About these data: all values are estimated by a machine-learned model of the named method and are neither calculated nor measured. Some random noise has been added.

For the Sb_Si substitutional defect at an interface site in the HfN/SiGe(110) stack (remark: an idealized interface), ML-estimated r2SCAN gives the interface segregation energy (referenced to the dopant inside the semiconductor, negative if the best interface site attracts it) as about -1.8 eV.
Q: What is the ML-estimated r2SCAN segregation energy per atom (most stable interface position minus a position inside the semiconductor) for Pt2Si on Si(110) with interstitial Al at the interface (remark: an idealized interface)? A: -2.9 eV.
The ML-estimated HSE06 number for the binding energy (separated minus paired, all defects neutral) of InGaZnO4 (P2/m) containing substitutional Bi on the O site and the Mn_Ga substitutional defect as nearest neighbours is about 0.0 eV.
Applied to an interstitial Cr atom next to interstitial Na in α-Al2O3, ML-estimated HSE06 gives the association energy (energy released on pairing, with all species neutral) as about 0.35 eV.
